* fcc Pt, Ag as a dilute alloying solute: ML-DFT (r2SCAN) impurity solution energy relative to its pure element 0.1 eV
* LiAlC [F$\bar{4}$3m], C vacancy defect: ML-r²SCAN with HSE06 band edges (remark: further charges may be stable) (0/-) acceptor level above the valence band 1.8 eV
* IrSeBr [P21/m]: ML-r²SCAN+rVV10 CBM effective mass 0.6 m₀
* MgAl$_{2}$SiAs$_{4}$ [Pmn2$_{1}$]: ML-DFT (r2SCAN) static k value 11
* ZnGa$_{2}$GeN$_{4}$ (102) [I$\bar{4}$2m]: ML-r²SCAN+rVV10 ionisation energy 5.7 eV
* IrAlIn (101) [Cmce]: ML-r²SCAN+rVV10 surface energy per unit area 1.5 J/m^2
* β-Ga2O3/β-Al1.25In0.5Ga0.25O3 on β-Al0.75Ga1.25O3(010): an ML model of a dielectric-dependent hybrid+SOC (remark: this method failed a lab check) ΔE$_{c}$ (second layer relative to the first layer) 0.3 eV
* amorphous Mo93N7 at 2.416 g/cm³: ML-DFT (r2SCAN) (remark: a learned potential made the glass) static dielectric constant ε$_{0}$ 17
* O9I8N2S [P43]: ML-r²SCAN+rVV10 CBM effective mass 1.6 m₀
* Al$_{5}$CoRh$_{4}$ [P4/mmm]: ML-DFT (r2SCAN) ħω_p 4.1 eV
* Y$_{11}$TaF$_{36}$ [P1]: ML-DFT (r2SCAN) bulk modulus B 105 GPa
* La$_{2}$CoCrO$_{6}$ [I$\bar{4}$m2]: ML-hybrid DFT (HSE06) predicted band gap 2.4 eV
* LaReO$_{4}$(CO$_{3}$) [Pca2$_{1}$]: ML-r²SCAN+rVV10 G-modulus 20 GPa
* Pm$\bar{3}$m ErMg(111)/P6$_{3}$/mmc BN(0001): ML-r²SCAN+rVV10 (remark: this method failed a lab check) work of separation 0.4 J/m^2
* GdSc$_{3}$O$_{6}$ [C2/c], one scandium and one gadolinium atom with their lattice sites swapped, charge: 0: ML-DFT (r2SCAN) swap energy ΔE$_{swap}$ for two nearby atoms 0.5 eV
* CsDyBi$_{2}$TeSe$_{4}$ [Pnma]: ML-r²SCAN+rVV10 G-modulus 18 GPa
* Ge3Nb8SiTe16 [P-1]: ML-hybrid DFT (HSE06) predicted band gap 0.1 eV
* ZnGeN$_{2}$ [Pna2$_{1}$], Ge vacancy defect: ML-hybrid DFT (HSE06) (remark: further charges may be stable) (+/0) donor level above the valence band 1.8 eV
* Sc$_{3}$SrH$_{8}$ (221) [Pm$\bar{3}$m]: ML-DFT (r2SCAN) surface energy per unit area 0.9 J/m^2
* Ba$_{7}$MgTi$_{3}$GeS$_{16}$ [P2$_{1}$2$_{1}$2$_{1}$]: ML-hybrid DFT (HSE06) predicted band gap 2.6 eV
* P63/mmc RhTe(10-10) on Pbam Ca2SnO4(010): ML-r²SCAN+rVV10 with HSE06 band edges (remark: this method failed a lab check) φ$_{Bn}$ 1.4 eV
* Y$_{2}$Ni(SO$_{4}$)$_{2}$(TeO$_{3}$)$_{2}$ [P$\bar{1}$], one tellurium and one yttrium atom with their lattice sites swapped, charge: 0: ML-DFT (r2SCAN) swap energy ΔE$_{swap}$ for two nearby atoms 2.1 eV
* amorphous Y0.8La0.2O1.09N0.27 on GaN: ML-r²SCAN with hybrid band edges (remark: a learned potential made the glass; this method failed a lab check) conduction band discontinuity (insulator relative to the semiconductor) 1.0 eV
* GaN/In$_{0.25}$Al$_{0.1875}$Ga$_{0.5625}$N heterojunction, (0001) orientation, at the in-plane lattice constant of In$_{0.0625}$Ga$_{0.9375}$N: ML-HSE06+SOC (remark: this method failed a lab check) ΔE$_{c}$ (second layer relative to the first layer) -0.4 eV
* a-Ti$_{18.5}$Ta$_{10.2}$Ba$_{4.3}$O$_{66.9}$: ML-r²SCAN+rVV10 (remark: a learned potential made the glass) density 5.6 g/cm³
* Pb(001) on Li2O(111) (antifluorite structure): ML-r²SCAN+rVV10 with HSE06 band edges φ$_{Bn}$ 5.1 eV
* LaCuTi$_{2}$O$_{7}$ [P4/mmm]: ML-DFT (r2SCAN) predicted band gap 0.3 eV
* Hg$_{3}$V$_{2}$O$_{6}$ (10$\bar{1}$) [P$\bar{1}$]: ML-DFT (r2SCAN) surface energy per unit area 0.3 J/m^2
* Tl2CeCu2Te5 [P63mc]: ML-hybrid DFT (HSE06) predicted band gap 0.3 eV
* LaGa$_{x}$Lu$_{1-x}$O$_{3}$ (x = 0.5)/BiLuO$_{3}$ heterojunction, (001) orientation, at the in-plane lattice constant of LaYO$_{3}$: an ML model of a dielectric-dependent hybrid+SOC (remark: this method failed a lab check) ΔE$_{v}$ (first layer relative to the second layer) -0.6 eV
* Bi2PdPbO4F2 [P1]: ML-DFT (r2SCAN) predicted band gap 1.2 eV
* Cs4TiO4 [P42/nmc]: ML-DFT (r2SCAN) predicted band gap 3.5 eV